Estimates for ideal, clean interfaces

1. V (110) (Im-3m) on top of Ba3Nb2O8 (0001) (R-3m): estimated r²SCAN+rVV10 (remark: this method failed a lab check: work of separation) work of separation (WoS) 0.3 J m-2
2. SrNbO3 (010) (Pnma) on top of InGaN2 (100) (Pmc21) [wurtzite (11-20)]: estimated r²SCAN+rVV10 (remark: this method failed a lab check: work of separation) work of separation (WoS) 2.7 J m-2
3. LaB6 (111) (Pm-3m) on top of BaI2 (001) (Pnma): estimated r²SCAN+rVV10 (remark: this method failed a lab check: work of separation) work of separation (WoS) 0.5 J m-2
4. C2/c BiVO4(010) on Fm-3m Cs2ZrCl6(110): estimated r²SCAN+rVV10 work of separation (WoS) 0.3 J m-2